Machine-learning estimates, not calculations

| compound | method | remark | work per unit area to separate the interface into two free surfaces [J/m2] |
|---|---|---|---|
| MoP (10-11) on a Li (111) substrate | ML-r²SCAN+rVV10 | - | 2.6 |
| La2SiO5 (100) on a RbI (110) substrate | ML-r²SCAN+rVV10 | - | 0.5 |
| Fm-3m YP(100) on P-4m2 InGaAs2(100) [zincblende (110)] | ML-r²SCAN+rVV10 | this method failed a lab check: work of separation | 1 |
| SmRh (110) on a ScAl3 (110) substrate | ML-r²SCAN+rVV10 | - | 2.8 |
| TiC (100) on a LiRhO2 (10-14) substrate | ML-r²SCAN+rVV10 | this method failed a lab check: work of separation | 3.3 |
| Y2SiO5 (11-1) on a GaTe (20-1) substrate | ML-r²SCAN+rVV10 | - | 0.4 |
| Si (110) on a tetragonal PbTiO3 (100) substrate | ML-r²SCAN+rVV10 | - | 1.4 |
| Fm-3m HoTe(100) on Pm-3m PrHg(100) | ML-r²SCAN+rVV10 | - | 1.4 |
| cubic ZnS (110) on a ZnSiAs2 (110) substrate | ML-r²SCAN+rVV10 | - | 1.4 |
| Y2Ti2O7 (110) on a LaOF (100) substrate | ML-r²SCAN+rVV10 | - | 1.1 |
| LiTl (100) on a 4H SiC (10-10) substrate | ML-r²SCAN+rVV10 | this method failed a lab check: work of separation | 2.2 |
| HfSiO4 (100) on a ZnSnAs2 (101) substrate | ML-r²SCAN+rVV10 | - | 0.5 |